SnRh3Mg3 in Cmmm by ML-r²SCAN => ρλ 24.6 ×10⁻¹⁶ Ω m²
Sc4CSe3 in Cmmm by ML-r²SCAN => ρλ 24.3 ×10⁻¹⁶ Ω m²